Estimates, from a fitted model

# ML-estimated low-frequency dielectric constant; ML-estimated Young's modulus [GPa]; ML-estimated volume per atom [Å³]; ML-estimated band gap [eV]
Nb2TiMgO8, 24.9 194 11.31 3.63
KIO2, 6.5 31.3 20.7 2.56
LiBr0.9Cl0.1, 13.0 40.4 20.7 7.32
La2O2(CN2), 14.0 75 15.92 4.30
P-1 BaNa3B5O10, 7.0 59 11.99 4.26
SnZr3O8, 22.2 204 11.54 5.00
Li6K2B10S19, 7.0 29.2 20.2 3.40
ErSr4B3O10, 10.5 102 13.47 5.97
ZnBi2O4, 23.6 74 15.52 2.55
Ba2BeSi2O7, 8.8 119 14.03 6.97
BaBVO5, 10.3 92 13.54 2.97
TaLaBa2O6, 39.7 126 16.06 4.48
Ba2Br2CO3, 8.5 38.3 22.0 5.54
Sr6Mn5O16, 32.4 183 12.02 2.33
SnLa4Se4O4, 20.3 89 21.6 1.27
PtLa2S4, 21.1 94 22.3 1.37